{"compound": "sodium cerium nickel sulfide (NaCeNiS3)", "space_group": "Cmcm", "system": "(110) facet", "method": "ML-BEEF-vdW, on RPBE's structures", "E_ads of OOH (BEEF-vdW) [eV]": 3.5}
{"compound": "CsK2PSeS4", "space_group": "P312", "system": "at 300 kelvin", "method": "ML-r2SCAN+rVV10", "isotopically pure κph [W m-1 K-1]": 0.4}
{"compound": "NbNi3 contact on InAlP2(001)", "method": "ML-r2SCAN with HSE06 band edges", "remark": "this method failed a lab check", "Schottky barrier height for electrons [eV]": 1.1}
{"compound": "Si24TeSe47", "space_group": "P1", "method": "ML-DFT-r2SCAN", "bulk elastic modulus [GPa]": 13}
{"compound": "calcium aluminum oxide (Ca12Al14O33)", "space_group": "I-4", "system": "N_i center", "method": "an ML model of the study of a defect (r2SCAN, against HSE06's band edges, with one trapped carrier's self-interaction removed)", "remark": "further charges may be stable", "ΔHf of the defect at EF = E_VBM + Eg/2 in its most favorable growth limit [eV]": 4.3}
{"compound": "intermetallic Sc3RhCu2", "space_group": "P-3m1", "method": "ML-DFT-r2SCAN", "modulus of rigidity [GPa]": 44}
{"compound": "(01-12)-oriented InAlCO surface", "space_group": "R-3m", "method": "ML-RPBE", "adsorption energy of atomic hydrogen at the GGA-RPBE level [eV]": -0.6}
{"compound": "uranium niobium tungsten oxide (UNb8W3O32)", "space_group": "P1", "method": "ML-DFT-HSE06", "formation energy from the elements [eV per atom]": -2.6}
{"compound": "Ni2TaSi", "space_group": "Cmce", "method": "ML-DFT-r2SCAN", "bulk resistivity at room temperature [μΩ-cm]": 60}
{"compound": "melt-quenched amorphous Ti0.47Mg0.36Y0.17O1.555", "method": "ML-DFT-HSE06", "remark": "a learned potential made the glass", "predicted bandgap with tail states [eV]": 4.4}
{"compound": "intermetallic LaCa2Mg2", "space_group": "Cmcm", "method": "ML-DFT-r2SCAN", "ωp [eV]": 2.5}
{"compound": "AlAs0.375Sb0.625/Hg0.5Zn0.5Se0.3125Te0.6875 on In0.375Al0.625As(001)", "method": "ML-HSE06 with spin–orbit coupling", "remark": "this method failed a lab check", "conduction band offset of Hg0.5Zn0.5Se0.3125Te0.6875 with respect to AlAs0.375Sb0.625 [eV]": -0.7}
{"compound": "calcium chromium oxide (CaCrO2)", "space_group": "Immm", "method": "ML-DFT-r2SCAN", "formation energy from the elements [eV per atom]": -2.5}
{"compound": "interface of β-Ga1.5Al0.5O3 with β-Al0.25In0.25Ga1.5O3, (−201) orientation, at the in-plane lattice constant of β-Al0.5In0.5GaO3", "method": "an ML model of a dielectric-dependent hybrid with spin–orbit coupling", "remark": "this method failed a lab check", "valence band offset of β-Al0.5Ga1.5O3 with respect to β-Al0.25In0.25Ga1.5O3 [eV]": 0.0}
{"compound": "Lu2SCl4", "space_group": "C2/c", "system": "(511) surface", "method": "ML-DFT-r2SCAN", "ionisation energy [eV]": 7.3}
{"compound": "amorphous Ga33Sn30Zn24S13 oxide", "method": "ML-r2SCAN+rVV10", "remark": "a learned potential made the glass", "Young modulus [GPa]": 102}
{"compound": "VTe2–monolayer WSSe (Se side down) interface", "method": "ML-r2SCAN+rVV10", "Wad (unrelaxed) [J m-2]": 0.3}
{"compound": "melt-quenched amorphous Si–C–N (38 at.% Si, 32 at.% C and 30 at.% N, 2.756 g/cm3)", "method": "ML-DFT-r2SCAN", "remark": "a learned potential made the glass", "static k value": 10}
{"compound": "MoN contact on CdSe(10-10)", "method": "ML-DFT-r2SCAN", "interface energy E_int [J m-2]": -2.2}
{"compound": "Ru(0001)–monolayer phosphorene interface", "method": "ML-r2SCAN+rVV10", "Wad (unrelaxed) [J m-2]": 3.8}
{"compound": "bismuth nickel sulfide (BiNiS2)", "space_group": "Pnma", "system": "N_S center", "method": "ML-DFT-HSE06", "remark": "further charges may be stable", "(-1/0) charge transition level above the VBM [eV]": 0.1}
{"compound": "RbSiF5", "space_group": "Cmce", "system": "Rb_i center, in the growth regime where the defect forms most readily", "method": "ML-r2SCAN with HSE06 band edges", "remark": "further charges may be stable", "formation energy with the Fermi level at midgap [eV]": 0.8}
{"compound": "a-SiO2/a-HfO2 interface with Ho–Lu oxide interlayer (cation ratio 50:50)", "method": "ML-DFT-r2SCAN", "remark": "a learned potential made the glass; this method failed a lab check; the HfO2 is largely crystalline", "threshold voltage shift [V]": -0.29}
{"compound": "orthorhombic BaSiN2(010)/cubic Ge(110) heterointerface", "method": "ML-r2SCAN+rVV10 with HSE06 band edges", "valence band offset of BaSiN2 with respect to Ge [eV]": -0.6}
{"compound": "calcium gold ruthenium oxide (Ca2AuRuO6)", "space_group": "R3", "system": "at 300 kelvin", "method": "ML-DFT-r2SCAN", "isotopically pure κph [W m-1 K-1]": 4}
{"compound": "CoNiSN2", "space_group": "P1", "method": "ML-DFT-r2SCAN", "total (electronic + ionic) dielectric constant": 16}
{"compound": "thallium aluminum sulfide (Tl5AlS4)", "space_group": "C2/m", "method": "ML-r2SCAN+rVV10", "effective mass of holes [mₑ]": 0.6}
{"compound": "Ti", "space_group": "P63/mmc", "system": "dilute As solute", "method": "ML-DFT-r2SCAN", "ΔH_sol (elemental solute reference) [eV]": -1.7}
{"compound": "bilayer IrOBr2", "method": "ML-r2SCAN+rVV10", "remark": "this method failed a lab check", "ideal work of separation [J m-2]": 0.28}
{"compound": "tuite (Ca3(PO4)2)", "system": "vanadium dopant on a calcium site, in the growth regime where the defect forms most readily", "method": "ML-r2SCAN with HSE06 band edges", "remark": "further charges may be stable", "formation energy with the Fermi level at midgap [eV]": 1.4}
{"compound": "barium gold oxide (BaAu2O4)", "space_group": "I41/a", "system": "La_Ba center", "method": "ML-DFT-HSE06", "remark": "further charges may be stable", "(0/+1) charge transition level above the VBM [eV]": 2.6}
{"compound": "(100)-oriented intermetallic NiFe4Ga8 surface", "space_group": "I4/mmm", "method": "ML-DFT-r2SCAN", "surface energy per unit area [J m-2]": 1.2}